Estimated by a model fitted to DFT

{"formula": "MgO", "sg": "Fm-3m", "case": "Cl migration by the interstitial mechanism, rock-salt, charge -1", "xc": "estimated HSE06 hybrid DFT", "migration barrier [eV]": 1.42}
{"formula": "titanium dioxide", "sg": "P4₂/mnm, No. 136", "case": "vacancy-mediated Te diffusion on the O sublattice, rutile, neutral", "xc": "surrogate r2SCAN meta-GGA", "migration barrier [eV]": 2.86}